# Values estimated by a neural network

Mg3 N1 P1 (P4/mbm) by ML-r2SCAN → energy of the next conduction band above the lowest one 0.04 eV